Surrogate-model predictions

ML-r2SCAN+rVV10 gives the ZrRu(110) (Pm-3m)/SrCaGe(100) (Pnma) interface (remark: this method failed a lab check: work of separation) a work of separation of 1.59 J/m². ML-r2SCAN+rVV10 gives the Ru(10-10) (P63/mmc)/Si3Ge(110) (P-4m2) [diamond structure (100)] interface (remark: this method failed a lab check: work of separation) a work of separation of 4.22 J/m².